# Properties predicted by machine learning for known or invented materials (not calculations)

monoclinic AgSnBr3 in C2, no. 5; ML-r2SCAN+rVV10; modulus of rigidity (G) 5.6 GPa
orthorhombic TaO(BO3) in Imma, no. 74; ML-r2SCAN; modulus of rigidity (G) 83 GPa
rhombohedral BeZn7Sn8(BO3)16 in R-3, no. 148; ML-r2SCAN+U; modulus of rigidity (G) 85 GPa
Ir2NiPt6 in Fmmm; ML-r2SCAN; modulus of rigidity (G) 100 GPa
Sc5SiTe4 in I4/m; ML-r2SCAN+rVV10; modulus of rigidity (G) 39.5 GPa
tetragonal LaMg2GeSi in I4mm, no. 107; ML-r2SCAN; modulus of rigidity (G) 42.0 GPa
tetragonal Sr4Mg2MnVPd2 in P4/mmm, no. 123; ML-r2SCAN; modulus of rigidity (G) 17.7 GPa
monoclinic C4H6O6Zn in P21/c, no. 14; ML-r2SCAN+rVV10; modulus of rigidity (G) 17.7 GPa
tetragonal Ba2AgAl7 in P-4m2, no. 115; ML-r2SCAN; modulus of rigidity (G) 34.8 GPa
tetragonal Ba4SrZn5 in P4/mmm, no. 123; ML-r2SCAN; modulus of rigidity (G) 16.0 GPa
Mg2RhTe in Cmcm; ML-r2SCAN; modulus of rigidity (G) 23.8 GPa
tetragonal Ti5AuIn2 in I4/mmm, no. 139; ML-r2SCAN; modulus of rigidity (G) 62 GPa
rhombohedral BaPdCuAl in R3m, no. 160; ML-r2SCAN; modulus of rigidity (G) 21.1 GPa
orthorhombic Mg14ZnPtO16 in Pmmm, no. 47; ML-r2SCAN+U; modulus of rigidity (G) 118 GPa
tetragonal LaPd5Sb in P4/mmm, no. 123; ML-r2SCAN; modulus of rigidity (G) 32.0 GPa
orthorhombic Ni6Ga3GeAs2 in Pmn21, no. 31; ML-r2SCAN; modulus of rigidity (G) 64 GPa